Rough figures, taken from calculations and perturbed at random

formula  case  theory  binding energy (positive if they attract) (Nb_Hf(-1) + v_O(-1) → Nb_Hf–v_O(-2)) [eV]
monoclinic HfO2  Nb_Hf-V_O pair  approximate HSE06  0.33